Predictions of a model fitted to DFT for known or invented materials

| compound | space group | theory | remark | result |
|---|---|---|---|---|
| CaLa3(CN2)N3 | P3m1 | ML-DFT-HSE06 | - | estimated energy gap 2.01 eV |
| In5TeS2 | Fdd2 | ML-r²SCAN+rVV10 | - | K0 34.5 GPa |
| crystalline W3MoC4/HfO2 | - | ML-DFT-r2SCAN | a learned potential made the glass | unrelaxed Wad 1.62 J/m2 |
| Co(0001) on RhSi(001) (FeSi structure) | - | ML-r²SCAN+rVV10 | this method failed a lab check | W_sep 3.57 J/m2 |